C7H6F4Ta2O2 (space group Cc)
functional: ML-r2SCAN+rVV10
hole mass: 7.1 m_e

stack with a mixed oxide of aluminum (75%) and samarium (25%) between amorphous SiO2 and amorphous HfO2
functional: ML-r2SCAN meta-GGA
remark: a learned potential made the glass; this method failed a lab check; the HfO2 is largely crystalline
threshold shift: -0.081 V

GaAs0.3125Sb0.6875/In0.625Ga0.375As on InP(001)
functional: ML-HSE06 + spin-orbit coupling
remark: this method failed a lab check
electron barrier from the first layer into the second: -0.64 eV

Mn2AlInFe3Co8Rh(102) slab (space group Pm)
functional: ML-r2SCAN meta-GGA
surface energy: 2.23 J/m²

C3H6NO5PZn (space group P2_1/c)
functional: ML-r2SCAN+rVV10
hole mass: 8.0 m_e

Mo2C(101) on LaCd(100)
functional: ML-r2SCAN+rVV10
remark: this method failed a lab check
work of separation: 3.29 J/m²

Fm-3m GeTe(110) on Pm-3m SrTiO3(100)
functional: ML-r2SCAN+rVV10
remark: this method failed a lab check
work of separation: 0.51 J/m²

Ba4Cr3GaPt4S12 (space group Cmcm)
functional: ML-r2SCAN meta-GGA
energy of formation: -1.31 eV per atom